# Neural-network predictions for known or invented materials (not calculations)

We ran ML-DFT (r2SCAN) on a Cr₃Si/GaN(101̄0) Schottky contact and found that its interfacial energy is 2.59 J/m^2.

When RbFrSe₂ (P6̄2m) is calculated with ML-r2SCAN+rVV10, the effective mass of electrons is 0.40 m0.

We ran ML-r2SCAN+rVV10 on η′-Cu₆Sn₅(100) grown on orthorhombic Ti₉Se₂(010) (remark: this method failed a lab check) and found that its work of separation is 2.04 J/m^2.

When the (130) facet of Lu₂Ag₃RbO₅ (Cmcm) is calculated with ML-DFT (r2SCAN), the E_vac − E_VBM is 4.21 eV.

When a neutral O vacancy in Ba3YO4 (C2/m) (O-rich) is calculated with ML-DFT (r2SCAN), the defect formation enthalpy ΔHf is 6.81 eV.

We ran ML-r2SCAN+rVV10 on PdO₂ (2L) (remark: this method failed a lab check) and found that its work of separation is 0.384 J/m^2.

We ran an ML model of a learned potential on a-Sb-Se-As (36 at.% Se and 14 at.% As, balance Sb) and found that its ρ_mass is 5.53 g/cm^3.

When interstitial H in Mg2SnTe2I2 (R-3m) is calculated with an ML model of the study of a defect (r2SCAN+rVV10, against HSE06's band edges) (remark: further charges may be stable), the defect formation energy at mid-gap under the most favorable growth conditions is 1.42 eV.

We ran ML-r2SCAN+rVV10 on the Li₂O(110) (antifluorite structure)–CuZn(110) interface (remark: this method failed a lab check) and found that its work of separation is 1.03 J/m^2.

We ran ML-DFT (r2SCAN) on amorphous S64Sr28Al8 oxide (remark: a learned potential made the glass) and found that its ΔE_form is -2.49 eV per atom.

We ran ML-DFT (r2SCAN) on RuN (Pnma) and found that its ΔEf is 0.15 eV per atom.

We ran an ML model of a dielectric-dependent hybrid+SOC on the β-Al₀.₂₅In₀.₂₅Ga₁.₅O₃/β-AlGaO₃ interface, coherently strained to (010)-oriented β-Al₁.₂₅In₀.₂₅Ga₀.₅O₃ (remark: this method failed a lab check) and found that its valence band offset (β-Al₀.₂₅In₀.₂₅Ga₁.₅O₃ relative to β-AlGaO₃) is 0.05 eV.